Rough figures, taken from calculations and perturbed at random

| compound | space group | case | theory | remark | result |
|---|---|---|---|---|---|
| Al1 N1 | - | Ti–S complex (Ti_Al–S_N) | approximate HSE06 | - | pairing energy for EF at the VBM (isolated defects minus complex) -0.59 eV |
| monoclinic HfO2 | P21/c | Sn–La complex (Sn_Hf–La_Hf) | approximate HSE06 | the host may rearrange around La_Hf(+2) | pairing energy for (La_Hf-Sn_Hf)^{2+} formed from La_Hf^{2+} + Sn_Hf^{0} (isolated defects minus complex) 0.31 eV |
| monoclinic ZrO2 | P21/c | Nb on Zr's site next to Si on Zr's site | approximate HSE06 | some electrons of Si_Zr(-2) may be the host's own | pairing energy for (Nb_Zr-Si_Zr)^{3-} formed from Nb_Zr^{-} + Si_Zr^{2-} (isolated defects minus complex) -0.27 eV |
| Si | - | C–Te complex (C_i–Te_Si) | approximate HSE06 | - | pairing energy for EF at the VBM (isolated defects minus complex) 0.09 eV |
| 4H-SiC | - | O–F complex (O_i–F_i) | approximate HSE06 | - | pairing energy for EF at the VBM (isolated defects minus complex) 1.03 eV |
| Ga1 N1 | - | F–Si complex (F_i–Si_Ga) | approximate HSE06 | F_i can rearrange into a lower defect | pairing energy for (Si_Ga-F_i)^{0} formed from Si_Ga^{+} + F_i^{-} (isolated defects minus complex) 0.23 eV |
| beta-Ga2O3 | C2/m | Li–C complex (Li_i–C_O) | approximate HSE06 | the host may rearrange around C_O–Li_i(+4) | pairing energy for (C_O-Li_i)^{4+} formed from C_O^{3+} + Li_i^{+} (isolated defects minus complex) -0.66 eV |
| HfZrO4 | Pc | La on Zr's site next to N on O's site, an ordered alloy | approximate HSE06 | - | pairing energy for (La_Zr-N_O)^{2+} formed from La_Zr^{-} + N_O^{3+} (isolated defects minus complex) 1.18 eV |